triclinic RbC12Mg4N12Cl31 [No. 1] by ML-HSE06+D3 -> predicted band gap 4.23 eV
rhombohedral Sn15AsMn16 [No. 160] by ML-HSE06 -> predicted band gap 0.00 eV
monoclinic Na3Li2SiO6 [No. 12] by ML-HSE06 -> predicted band gap 2.85 eV
rhombohedral CaCu2SnGeTe4 [No. 160] by ML-DD-RSH-CAM with spin-orbit coupling -> predicted band gap 0.68 eV
Rb2BaHf2UO9 [P-3c1] by ML-HSE06 -> predicted band gap 3.68 eV
monoclinic FrRb2Al2AtO6 [No. 12] by ML-HSE06 -> predicted band gap 3.01 eV
tetragonal Mn10GaBS8 [No. 115] by ML-HSE06 -> predicted band gap 0.52 eV
perovskite Ti3AlC by ML-HSE06 -> predicted band gap 0.00 eV
Ge2NbO6 [C2/c] by ML-HSE06 -> predicted band gap 1.86 eV
rhombohedral Sm3AsS3 [No. 161] by ML-HSE06 (remark: 4f levels left out) -> predicted band gap 1.35 eV
orthorhombic YThO2N [No. 73] by ML-HSE06 -> predicted band gap 3.45 eV
In6GeS10 [C2] by ML-HSE06 -> predicted band gap 1.96 eV
triclinic AuAs15 [No. 2] by ML-HSE06 -> predicted band gap 0.97 eV
orthorhombic K2SeS2 [No. 36] by ML-HSE06 -> predicted band gap 2.01 eV
SrMg2P2 [P-3m1] by ML-evGW0 -> predicted band gap 2.72 eV
Hf6Co24IrRh3Se26 [P-62m] by ML-HSE06 -> predicted band gap 0.14 eV
monoclinic Rb3GdNF9 [No. 13] by ML-DD-RSH-CAM with spin-orbit coupling -> predicted band gap 9.30 eV
rhombohedral K2LiGa3F12 [No. 166] by ML-HSE06 -> predicted band gap 8.00 eV
Ti2SnO5 [P-1] by ML-DD-RSH-CAM with spin-orbit coupling -> predicted band gap 2.54 eV
cubic CoNiZnAl [No. 216] by ML-HSE06 -> predicted band gap 0.00 eV
rhombohedral InH3 [No. 167] by ML-HSE06 -> predicted band gap 2.24 eV
orthorhombic Pd4Cu3Ge2O4P4 [No. 72] by ML-HSE06 -> predicted band gap 0.00 eV
trigonal SrBa2Sb2 [No. 164] by ML-HSE06 with spin-orbit coupling -> predicted band gap 0.79 eV
orthorhombic Cr2Cu2TeSO12 [No. 25] by ML-HSE06 -> predicted band gap 1.20 eV
Cs2Au3Br [P-3m1] by ML-HSE06 -> predicted band gap 0.40 eV
LiIn10CuSe2S10 [Cc] by ML-HSE06+D3 -> predicted band gap 1.42 eV
rhombohedral Li2YScCO2 [No. 160] by ML-HSE06 -> predicted band gap 1.43 eV
PrOs2O6 [Immm] by ML-HSE06 (remark: 4f levels left out) -> predicted band gap 0.07 eV
cubic In2PdIr [No. 215] by an ML model of an optimally tuned hybrid with spin-orbit coupling -> predicted band gap 0.50 eV
Pt7CuAl4 [P-3m1] by ML-HSE06 -> predicted band gap 0.00 eV
tetragonal Ag2AlBTe4 [No. 82] by ML-DD-r2SCANH with spin-orbit coupling -> predicted band gap 2.02 eV
orthorhombic NaCu2NbSe4 [No. 40] by ML-HSE06 -> predicted band gap 2.30 eV